# Surrogate-model predictions for real and hypothetical materials (not simulated directly)

- tetragonal LaAu<sub>2</sub>GeSi [I4mm]: ML-r2SCAN bulk modulus B<sub>0</sub> 109 GPa
- single-layer BiOCl/1T-TaS<sub>2</sub>: ML-r2SCAN+rVV10 work of adhesion W<sub>adh</sub> for rigid separation 0.23 J/m^2
- trigonal Ba<sub>2</sub>Hf<sub>2</sub>Te<sub>4</sub>IF<sub>3</sub> [P-3m1]: ML-r2SCAN+rVV10 bulk modulus B<sub>0</sub> 32.9 GPa
- inverse spinel MgGa<sub>2</sub>O<sub>4</sub> [P4<sub>1</sub>22], magnesium–gallium anti-site defect pair, charge: 0: ML-r2SCAN energy required to interchange two atoms on nearby lattice sites 0.47 eV
- EuO<sub>6</sub>Sc<sub>3</sub> [Ia-3, No. 206], oxygen vacancy diffusion, ion charge: -2, path: the easiest: ML-r2SCAN on a learned potential's paths activation barrier for hopping 0.71 eV
- orthorhombic Ba<sub>7</sub>HfN<sub>6</sub> [Pbcn]: ML-r2SCAN+rVV10 effective mass of a hole (m*<sub>h</sub>) 3.5 mₑ
- tetragonal Zr<sub>3</sub>Te<sub>6</sub>Pd<sub>2</sub>Pt [P4/nmm]: ML-r2SCAN+rVV10 shear modulus μ 24.2 GPa
- CaSiO3 [Pbca], Ca vacancy, in the growth that favours it most: ML-r2SCAN with HSE06 band edges (remark: further charges may be stable) midgap formation energy 1.22 eV
- tetragonal Co<sub>3</sub>B<sub>4</sub> [P-4m2], (114) surface plane: ML-r2SCAN surface energy γ 1.92 J/m^2
- tetragonal Ca<sub>2</sub>MgN<sub>2</sub> [I4/mmm], calcium antisite on the magnesium site: ML-DD-RSH-CAM (remark: further charges may be stable) ε(0/+) − E<sub>v</sub> 0.40 eV
- AlSiP3 [Pnma], N on P's site, in the growth that favours it most: ML-r2SCAN with HSE06 band edges (remark: further charges may be stable) midgap formation energy 1.91 eV
- monoclinic Ga<sub>2</sub>AlP<sub>3</sub> [Cc]: ML-HSE06 predicted band gap E<sub>g</sub> 2.25 eV
- amorphous Co47Ni34Zr12Al7: ML-r2SCAN (remark: a learned potential made the glass) energy of formation -0.09 eV atom⁻¹
- monolayer GaSe on Pd(100): ML-r2SCAN+rVV10 work of adhesion W<sub>adh</sub> for rigid separation 1.25 J/m^2
- monoclinic Mg<sub>3</sub>Zn<sub>4</sub>Si<sub>2</sub> [C2/m]: ML-r2SCAN predicted band gap E<sub>g</sub> 0.00 eV
- Ca3V2H4Si2O8 [R3m]: ML-HSE06 high-frequency dielectric constant 3.51